| compound | space group | theory | unscreened Drude plasma frequency ħω_p [eV] |
|---|---|---|---|
| La2Ir3Ge5 | Ibam | ML-r2SCAN | 2.5 |
| CaNiZn5 | #123 | ML-r2SCAN | 5.8 |
| TaRuSi | P-62m | ML-r2SCAN | 2.8 |
| Ag3In2Sn | P4/mmm | ML-r2SCAN | 7.9 |
| La3NRu | #62 | ML-r2SCAN | 2.2 |
| SrMg8Ir4 | I4/mmm | ML-r2SCAN | 3.9 |
| BaIn4LaNi2 | #38 | ML-r2SCAN | 3.3 |
| Sr2PtAg3 | P-1 | ML-r2SCAN | 3.8 |
| Fe2RuTa4V | #119 | ML-r2SCAN | 4.0 |
| Ir2AgZn9 | P4/mmm | ML-r2SCAN | 5.6 |
| GeW8 | #39 | ML-r2SCAN | 4.0 |
| Ca6GeRh2 | #71 | ML-r2SCAN | 2.1 |